Estimates for ideal, clean interfaces

[ML-predicted r²SCAN+rVV10] tetragonal Cr5B3(112)/hexagonal Tb(0001) junction: work of interfacial separation = 4.09 J/m²
[ML-predicted r²SCAN+rVV10] post-perovskite CaPtO3(011)/trigonal CaMg2N2(0001) junction: work of interfacial separation = 1.98 J/m²
[ML-predicted r²SCAN+rVV10] NaCl-type NaI(110)/orthorhombic Cs2P3(111) junction: work of interfacial separation = 0.34 J/m²
[ML-predicted r²SCAN+rVV10] Fd-3m ZnGa2O4(100) on P4/nmm PrSF(001): work of interfacial separation = 1.74 J/m²
[ML-predicted r²SCAN+rVV10] L12 PaIr3(110)/mullite-type Bi2Al4O9(010) junction (remark: this method failed a lab check: work of separation): work of interfacial separation = 2.07 J/m²
[ML-predicted r²SCAN+rVV10] P4/nmm LaCuOSe(102) on I4/mmm Ca4P2O(110): work of interfacial separation = 0.88 J/m²
[ML-predicted r²SCAN+rVV10] Fm-3m Pt(110) on Cmce CoGe2(110): work of interfacial separation = 4.24 J/m²
[ML-predicted r²SCAN+rVV10] cubic MgPd(110)/rhombohedral Bi4Te3(10-14) junction (remark: this method failed a lab check: work of separation): work of interfacial separation = 1.38 J/m²
[ML-predicted r²SCAN+rVV10] tetragonal YSi2(103)/orthorhombic V3B4(001) junction: work of interfacial separation = 3.58 J/m²
[ML-predicted r²SCAN+rVV10] orthorhombic AuSn4(010)/cubic LaSe(100) junction: work of interfacial separation = 1.42 J/m²
[ML-predicted r²SCAN+rVV10] Re(0001)/LaGaO3(010) (orthorhombic perovskite structure) interface (remark: this method failed a lab check: a work of adhesion's change between two substrates): work of separation (WoS) = 2.54 J/m²
[ML-predicted r²SCAN+rVV10] cubic TmMg(110)/cubic ZnTe(110) junction (remark: this method failed a lab check: work of separation): work of interfacial separation = 1.64 J/m²